Rough figures, taken from calculations and perturbed at random

We ran approximate hybrid DFT (HSE06) on Ge on Si's site next to Mg on Si's site in 4H-SiC in P63mc and found that its binding energy (positive = bound) for E$_{F}$ at the CBM is -0.52 eV. We ran approximate hybrid DFT (HSE06) on Na on Zn's site next to a vacancy of Zn in wurtzite ZnO in P63mc (remark: a level of Na_Zn may be missing) and found that its binding energy (positive = bound) for ($\mathrm{Na_{Zn}}$-$\mathrm{V_{Zn}}$)′′ from $\mathrm{Na_{Zn}}$′ + $\mathrm{V_{Zn}}$′ is -0.49 eV. We ran approximate DFT (r2SCAN) on interstitial H diffusion in trigonal SiO$_{2}$ in P3$_{2}$21, No. 154 (α-quartz, charge state +1) and found that its migration barrier along [0 0 1] is 0.31 eV. We ran approximate hybrid DFT (HSE06) on a vacancy of La next to interstitial H in hexagonal La2O3 in P-3m1 (remark: the host may rearrange around v_La–H_i(0)) and found that its (2−/0) transition level above the valence band is 1.48 eV.